Estimates from a network trained on simulations for known or invented materials.

Formula  Symmetry  System  Functional  Remark  Result
a-Mg0.51Al0.49O1.017N0.152  -  -  ML-DFT-r2SCAN  a learned potential made the glass  estimated E_g (with band tails) 2.9 eV
Al1 Mn2 Ti3  P4/mmm, tetragonal  (001) facet  ML-DFT-r2SCAN  -  surface energy 1.9 J/m²
junction between β-(Al0.75Ga0.25)2O3 and β-(Al0.625Ga0.375)2O3, pseudomorphic on β-Al0.25In0.25Ga1.5O3(001)  -  -  an ML model of a dielectric-dependent hybrid+SOC  this method failed a lab check  conduction band step from β-Al1.5Ga0.5O3 to β-Al1.25Ga0.75O3 -0.2 eV
Tb5 Tl3  P2/m, monoclinic  -  ML-DFT-r2SCAN  -  formation energy from the elements -0.4 eV/atom
B1 Bi1 F1 Ho1 O4  P4/mmm, tetragonal  -  ML-DFT-r2SCAN  -  electronic contribution to the dielectric constant 4.1
K1 Si2 Te3 Tl1  C2/m, monoclinic  -  ML-r2SCAN+rVV10  -  r2SCAN-BTE orientationally averaged lattice thermal conductivity at 300 K in the isotopically pure limit 0.4 W/m-K
C1 La1 O3  P21/c, monoclinic  O_i diffusion, ion charge: -2, path: the easiest  ML-r2SCAN+U on a learned potential's paths  -  barrier height for migration 0.6 eV
a-As9Si5Te40Se46  -  -  ML-r2SCAN+D3  a learned potential made the glass  estimated gap without tail states 1.2 eV